These notes report only estimates from a machine-learned model of what the named methods would give, not calculations or measurements. Some random noise has been added.

If you need the bulk-to-interface transfer energy (dopant energy at the best interface site minus that in the semiconductor) for Bi occupying one Ge site where Pd meets Ge(001) (remark: an idealized interface), ML-predicted r2SCAN gives -1.2 eV.
The ML-predicted r2SCAN+rVV10 value of the relaxed separation work (lower of the values for leaving the impurity on the film or on the substrate) for the In(101)/caesium chloride-type RuSi(110) boundary decorated with Mn at 4.6 atoms per nm² (remark: this method has passed no lab check, and failed one on pairs that react) is 2.6 J/m².
With the ML-predicted HSE06 functional, the sequential binding energy (energy with which the preformed neutral cluster holds one further neutral interstitial) for the defect in silicon made by adding the Ni_i defect to a dopant-vacancy complex of composition In4V works out to 1.39 eV.
The ML-predicted r2SCAN data give the work of separation (relaxed, with the impurity staying on whichever surface gives the lower energy) for In(101) on zircon-type HfSiO4(101) with Cl impurities at 1.2e15 cm⁻² trapped beneath the film (remark: not checked against measurements) as 0.18 J/m2.
The ML-predicted HSE06 prediction for the binding energy (cost of moving the two defects far apart, all species neutral) of a complex of C at an interstitial site and the Ti_Si substitutional defect at nearest-neighbour separation in β-Si3N4 is about 1.6 eV.
The short answer is that the ML-predicted HSE06 pair dissociation energy (energy needed to split the neutral pair into isolated neutral defects) for a defect pair in polar orthorhombic HfO2 with Li at a site normally held by Hf next to an extra H atom between lattice sites is 5.7 eV.
Note on a pair of adjacent defects in germanium comprising Ag occupying one Ge site and the Pd_i defect: binding energy (separated minus paired, all defects neutral) with ML-predicted HSE06 is about 1.22 eV.
ML-predicted HSE06 | the dopant-decorated vacancy Se3V in Ge | overall cluster binding energy (all species neutral, positive when more stable than the fully separated parts) | 6.90 eV
The value we adopt for the ML-predicted HSE06 binding energy (cost of moving the two defects far apart, all species neutral) of the nearest-neighbour configuration of a single vacancy and W on the Ge sublattice in Ge is 1.6 eV.
The ML-predicted r2SCAN result for the solute segregation energy (energy with the dopant at its preferred interface site less that with it in the semiconductor) of an interface between amorphous La0.9Ga0.1O1.5 and SiGe(001) containing the Se-on-Si substitution (remark: an idealized interface; a learned potential made the glass) is -0.72 eV.
